Approximate values from a learned model for known or invented materials

[ML-r2SCAN meta-GGA] Ac3Al2RhO9 (space group P-3m1): estimated band-gap energy = 2.24 eV
[ML-r2SCAN meta-GGA] hexagonal InSm9Si6Ge8 (space group P6_222): heat of formation = -0.74 eV per atom